Estimates from a network trained on simulations for real and hypothetical materials:

SrCu2HfO4 (space group P2/c) by ML-r2SCANh => optical permittivity ε_opt 4.22
Cs3Ba2PaS6 (space group C2/m), (201) surface, from the bulk band edges by ML-HSE06 => ionization energy 4.62 eV
trigonal Si3N4(10-10) contacted by PtSn2(111) by ML-r2SCAN+rVV10 with HSE06 band edges (remark: this method failed a lab check) => n-SBH 4.33 eV
Se3Mn2O7 (space group Cmc21), (100) surface, from the bulk band edges by ML-r2SCAN+U => ionization energy 5.54 eV
Ga8Y3Te17 (space group Pm) by ML-r2SCAN+rVV10 => formation energy per atom -0.68 eV per atom
a-Zr0.74Sc0.12Ti0.08Hf0.06O1.94 by ML-r2SCAN+rVV10 (remark: a learned potential made the glass) => Young's modulus 140 GPa
Lu3Co2Cd (space group P4/mmm), (102) surface by ML-r2SCAN => surface energy 1.53 J/m^2
Na in Au at 650 K by ML-r2SCAN => free energy of solute segregation to grain boundaries -0.23 eV
junction between La0.5Bi0.5Ga0.25Sc0.75O3 and KNb0.5Ta0.5O3 on a (001) La0.5Bi0.5GaO3 substrate by an ML model of a dielectric-dependent hybrid + SOC (remark: this method failed a lab check) => valence band offset (La0.5Bi0.5Ga0.25Sc0.75O3 relative to KTa0.5Nb0.5O3) 1.10 eV
PdSe2S2 (space group P-1), (12-1) surface by ML-r2SCAN+rVV10 => electron work function 5.18 eV
Rb3Tm4Tl9F24 (space group Cm), (10-1) surface, from the bulk band edges by ML-r2SCAN+rVV10 (remark: 4f levels left out) => ionization energy 6.08 eV
ordered Mg0.5Hg0.5S (space group Cm) by ML-r2SCAN => static εr 11.7
Cd2TiO4 (space group Pbam), (100) surface, from the bulk band edges by ML-HSE06 => ionization energy 6.81 eV
Y8CuAl2 (space group C2/m) by ML-r2SCAN => bulk modulus B 50.6 GPa
Cs3Np3Sn5Te4S9 (space group P4/nmm) by ML-r2SCAN+rVV10 => bulk modulus B 32.7 GPa
SnTa (space group P63/mmc) by ML-r2SCAN (remark: without LO-TO splitting) => highest Γ-point phonon frequency 216 cm-1